Surrogate-model predictions

Formula, Symmetry, System, Method, Remark, E(0/-2) − E_VBM [eV]
4H-SiC, P63mc, "boron at a carbon site paired with an extra, interstitial chlorine atom", estimated HSE06, shallow levels aren't counted, 3.12